Estimates, from a fitted model

Columns: ML-estimated enthalpy of formation from the elements [eV/atom]; ML-estimated highest phonon frequency [wavenumbers]
HfH4: -0.32, 1700
Cs0.99K0.01As3O8: -1.57, 1000
PGe2: -0.07, 350
Co2Ca: -0.04, 270
SnZn3Se5: -0.69, 240
FeCrO4 (iron(II) chromate): -1.72, 910
CeBa2Te3O10: -2.25, 760
Sb0.81Ta0.19: -0.13, 200